Estimates, from a fitted model

For each compound: ML-estimated elastic stiffness c_44 [gigapascals]; ML-estimated Debye temperature Θ_D [K]
Ni0.95Mo0.05: 127, 456
Ti0.43V0.57: 39.9, 305
Tb0.05Dy0.95: 23.4, 179
Rb2AgInCl6: 9.4, 184
Sr2AsH: 28.4, 259
Si0.4Ge0.6C: 162, 827
Al2PtCl4: 7.7, 163
Sm0.7Y0.3FeWO6: 59, 412
MoCoNi: 108, 464
CrBiCo: 45.0, 253
AgPdCl5: 9.3, 179
Cs6Co2Ir3Br22: 6.2, 109
Cd2Ge: 26.4, 231
Na4CdCl6: 10.7, 235
BaBe6Ge3S13: 32.4, 371
Nb0.71Mo0.29: 37.8, 319
V0.8Cr0.2 [Im-3m]: 40.7, 397
Se0.66Nb0.34: 13.5, 225
Pd0.9977Au0.0023: 74, 275
CeO: 57, 386
EuSi0.98V0.02O3: 45.2, 423
Ge0.6Sn0.4O2: 96, 607
B0.95Pd0.05: 168, 1063
Fe0.79Co0.21: 118, 452